Predictions of a model fitted to DFT

formula & theory & remark & work of separation W_sep [J/m²] \\
\hline
TiN(001)/LaOBr(001) interface & ML-r²SCAN+rVV10 & this method failed a lab check & 0.32 \\
Ru(0001)/SrF2(110) interface & ML-r²SCAN+rVV10 & this method failed a lab check & 0.54 \\
Au(111)/LaAlO3(10−14) interface & ML-r²SCAN+rVV10 & this method failed a lab check & 0.83 \\
Pb(001)/TiC(001) interface & ML-r²SCAN+rVV10 & this method failed a lab check & 1.03 \\
Ca(001)/Ta-terminated Ta2N(0001) interface & ML-r²SCAN+rVV10 & this method failed a lab check & 2.21 \\
CuPd(110)/ZrO2-terminated BaZrO3(001) interface & ML-r²SCAN+rVV10 & this method failed a lab check & 1.33 \\
Au(001) on TaB(101) (CrB structure) & ML-r²SCAN+rVV10 & this method failed a lab check & 3.11 \\
Ir(111)/WC-terminated W2C(110) interface & ML-r²SCAN+rVV10 & this method failed a lab check & 4.91 \\
Re(0001) on O-ended PtCoO2(0001) (delafossite structure) & ML-r²SCAN+rVV10 & this method failed a lab check & 3.94 \\
Ni(001)/YB6(111) interface & ML-r²SCAN+rVV10 & this method failed a lab check & 3.33 \\
Ba(110)/B2O3(01−11) interface & ML-r²SCAN+rVV10 & this method failed a lab check & 0.75 \\
Sr(111)/α-cristobalite-type SiO2(111) interface & ML-r²SCAN+rVV10 & this method failed a lab check & 1.57 \\